formula  symmetry  case  functional  surface formation energy [J/m²]
Al4Cu3Ir6Ni21Zr6  #65  (010) surface  ML-r²SCAN  2.17